Surrogate-model predictions

PrMg2 (100) (Fd-3m)/Ca2PI (10-14) (R-3m) stack
functional: ML-predicted r2SCAN+rVV10
remark: this method failed a lab check: work of separation
W_sep: 1.01 J/m²